Surrogate-model predictions

When NbB(001) on an In(101) substrate is calculated with ML-estimated r²SCAN+rVV10, the separation work is 2.48 J/m². When CoPt(001) on a PaAs(100) substrate is calculated with ML-estimated r²SCAN+rVV10, the separation work is 4.51 J/m². When YZn(110) on a tetragonal BaTiO₃(110) substrate is calculated with ML-estimated r²SCAN+rVV10 (remark: this method failed a lab check: work of separation), the separation work is 1.85 J/m². When SrPd₅(101̄0) on a TaRu(111) substrate is calculated with ML-estimated r²SCAN+rVV10, the separation work is 4.89 J/m². When Ni₂Ge(101) on a PtIn₂(111) substrate is calculated with ML-estimated r²SCAN+rVV10, the separation work is 2.04 J/m². We ran ML-estimated r²SCAN+rVV10 on BaH₂(001) on a Pr₂O₂Te(101) substrate and found that its separation work is 0.96 J/m². When PtSe₂(0001) on a LaCd(100) substrate is calculated with ML-estimated r²SCAN+rVV10, the separation work is 2.36 J/m². We ran ML-estimated r²SCAN+rVV10 on HfTe₂(0001) on a MoB₂(101̄4) substrate and found that its separation work is 0.75 J/m². We ran ML-estimated r²SCAN+rVV10 on RuB₂(001) on a Mn₂Au(001) substrate and found that its separation work is 3.93 J/m². We ran ML-estimated r²SCAN+rVV10 on Fe₄N(100) on a LaMg(100) substrate and found that its separation work is 2.62 J/m². When Zr(101̄1) on an orthorhombic perovskite BaTiO₃(100) substrate is calculated with ML-estimated r²SCAN+rVV10 (remark: this method failed a lab check: work of separation), the separation work is 2.92 J/m². We ran ML-estimated r²SCAN+rVV10 on a Sc(0001) coating on scheelite-structured CaWO₄(112) (remark: this method failed a lab check: a work of adhesion's change between two substrates) and found that its ideal work of separation (W_sep) is 2.4 J/m². When IrO₂(100) on a TiGa₃(101) substrate is calculated with ML-estimated r²SCAN+rVV10, the separation work is 4.06 J/m². When NbP(001) on a ZrPtGe(001) substrate is calculated with ML-estimated r²SCAN+rVV10, the separation work is 4.1 J/m². When Cr₂O₃(011̄2) on a ZnSiN₂(010) substrate is calculated with ML-estimated r²SCAN+rVV10, the separation work is 3.36 J/m². When I-42d AgAlTe2(110) on R-3m Sr2NBr(10-14) is calculated with ML-estimated r²SCAN+rVV10, the separation work is 0.69 J/m². When La₂TiO₅(001) on a SnO(001) substrate is calculated with ML-estimated r²SCAN+rVV10, the separation work is 0.46 J/m². We ran ML-estimated r²SCAN+rVV10 on Ca₃SnO(100) on a ZnAl₂S₄(100) substrate and found that its separation work is 1.24 J/m². We ran ML-estimated r²SCAN+rVV10 on a TiN(001) coating on olivine-structured BeAl₂O₄(100) (remark: this method failed a lab check: a work of adhesion's change between two substrates) and found that its ideal work of separation (W_sep) is 1.13 J/m². We ran ML-estimated r²SCAN+rVV10 on PtGe(001) on a Cu₂ZnSiTe₄(001) substrate (remark: this method failed a lab check: work of separation) and found that its separation work is 1 J/m². We ran ML-estimated r²SCAN+rVV10 on C2/m AlNbO4(001) on P42/mnm GeO2(110) and found that its separation work is 1.07 J/m². When PbClF(001) on a KErTe₂(101̄4) substrate is calculated with ML-estimated r²SCAN+rVV10, the separation work is 0.35 J/m². We ran ML-estimated r²SCAN+rVV10 on Ti₂GaN(0001) on a SrTl(111) substrate and found that its separation work is 2.63 J/m². When R-3m RbTmO2(0001) on R-3m Ba3As2O8(0001) is calculated with ML-estimated r²SCAN+rVV10, the separation work is 0.57 J/m². We ran ML-estimated r²SCAN+rVV10 on P63/mcm Zr5Al3C(10-10) on P-3m1 PtSe2(0001) and found that its separation work is 1.54 J/m². We ran ML-estimated r²SCAN+rVV10 on Mg(101̄0) on an YB₁₂(110) substrate and found that its separation work is 2.52 J/m². We ran ML-estimated r²SCAN+rVV10 on HoTl(111) on a ThRh₃(111) substrate and found that its separation work is 3.16 J/m². When R-3m PtCoO2(0001) on P-3m1 PtS2(0001) is calculated with ML-estimated r²SCAN+rVV10 (remark: this method failed a lab check: work of separation), the separation work is 2.72 J/m². When a W(110) coating on anti-CdI2-structured Ta₂C(011̄2) is calculated with ML-estimated r²SCAN+rVV10 (remark: this method has passed no lab check, and failed one on pairs that react), the ideal work of separation (W_sep) is 4.33 J/m². When β-Co(100) on a TaGe₂(101̄0) substrate is calculated with ML-estimated r²SCAN+rVV10, the separation work is 3.74 J/m². We ran ML-estimated r²SCAN+rVV10 on WC(101̄0) on a SrHg(110) substrate and found that its separation work is 2.24 J/m². When Fe(100) on a Pd(111) substrate is calculated with ML-estimated r²SCAN+rVV10, the separation work is 4.24 J/m².